Surrogate-model predictions

{"formula": "P-3m1 HfTe2(0001)/I-42d AgInS2(110) interface", "xc": "ML-r2SCAN+rVV10", "remark": "this method failed a lab check: work of separation", "work of separation [J/m²]": 0.25}